Surrogate-model predictions

monoclinic HfO2 (P21/c), nearest-neighbour pair of a single Y atom replacing Hf and the N_i defect | ML-HSE06 | neutral binding energy: 2.6 eV
AlN (P63mc), vanadium migration by the interstitial mechanism, wurtzite, charge +1 | estimated r²SCAN | migration barrier: 2.46 eV
α-quartz GeO2, Mg on Ge's site next to interstitial Li | ML-predicted HSE06 (remark: shallow levels aren't counted) | +2/+1 ionization level above the VBM: 0.24 eV
C (Fd-3m), Hf migration by the interstitial mechanism, diamond-cubic, charge +2 | ML-predicted r2SCAN | kinetic barrier to long-range diffusion: 2.69 eV